These calculated values have been blurred a little, so none is exact

approximate HSE06 gives Co interstitial in charge state +1 in bulk 2H-WSe2 (unpaired electrons: 2) an energy barrier for diffusion (excluding formation) (within the (0 0 1) plane) of 0.63 eV.
approximate HSE06 gives a nearest-neighbor pair of an extra, interstitial Li atom and In in place of one Hf atom in monoclinic HfO2 (P21/c) a binding energy at E_F = mid-gap of 0.35 eV.
approximate HSE06 predicts that sulfur substituting for carbon next to a vacant carbon site in 4H-SiC has a reaction energy gain for S_C(+2) + v_C(+1) → S_C–v_C(+3) of -0.49 eV.
approximate HSE06 predicts that a vacant hafnium site beside tantalum substituting for hafnium in Hf0.5Zr0.5O2 in hafnia's polar orthorhombic form, with Hf and Zr in alternate (001) planes (remark: Ta_Hf–v_Hf(-5) may not be converged; v_Hf can rearrange into a lower defect) has a binding energy (positive if they attract) (Ta_Hf(-1) + v_Hf(-4) → Ta_Hf–v_Hf(-5)) of 0.07 eV.
approximate HSE06 predicts that Ca on Al's site next to interstitial Cu in alpha-Al2O3 (R-3c) (remark: Ca_Al–Cu_i(+3) may not be converged) has a fixed-charge binding energy (q = +3) of 0.65 eV.
approximate HSE06 predicts that the F_O-Sn_In complex in bixbyite In2O3 (Ia-3) has a binding energy of the pair in charge state +2 of -0.74 eV.
approximate r2SCAN predicts that the -1 state of P in interstitial configuration in Si3N4 (P63/m) (β-phase) has a migration barrier (along [0 0 1]) of 0.56 eV.
approximate HSE06 predicts that Be substituting for In next to substitutional C on the P site in zinc-blende InP has a binding energy with pair and constituents neutral of 0.13 eV.
approximate HSE06 gives a Fe_Ga substitution next to Ge on the Ga site in β-Ga2O3 a complex binding energy, Fe_Ga(0) + Ge_Ga(+1) → Fe_Ga–Ge_Ga(+1) of 0.08 eV.
approximate HSE06 predicts that sulfur at a carbon site beside oxygen substituting for carbon in diamond (C) (remark: O_C–S_C(0) has rearranged away from the named sites) has a binding energy, neutral complex from neutral partners of 5.9 eV.
approximate r2SCAN predicts that Ru_i [+2] in BeO (wurtzite) has a migration barrier (in all three dimensions) of 3.17 eV.
approximate HSE06 gives substitutional F on the O site adjacent to a vacancy left by a missing Ti atom in tetragonal SrTiO3 (I4/mcm) (remark: sensitive to the host's soft mode; the perfect host can distort, which the reference lacks; the host may rearrange around F_O–v_Ti(+1); F_O–v_Ti can rearrange into a lower defect) a ε(+1/-3) − E_V of 1.02 eV.
approximate r2SCAN predicts that Pd_int in charge state +2 in monoclinic ZrO2 has a hopping barrier for long-range diffusion (within the (1 0 0) plane) of 3.62 eV.
approximate HSE06 gives the V_N-V_Si pair in orthorhombic Si2N2O (remark: v_N–v_Si(-2) can rearrange into a lower defect; v_N–v_Si(-3) can rearrange into a lower defect; v_N–v_Si(-3) may not be converged; v_N–v_Si can rearrange into a lower defect) a transition level for -2/-3 relative to the VBM of 3.98 eV.
approximate HSE06 predicts that Be on Ga's site next to Si on Ga's site in wurtzite GaN has a stabilization energy of the pair in Be_Ga(-1) + Si_Ga(+1) → Be_Ga–Si_Ga(0) of -0.05 eV.
approximate HSE06 predicts that S on Ge's site next to Sn on Ge's site in Ge-I has a +2/+1 level relative to the VBM of 0.32 eV.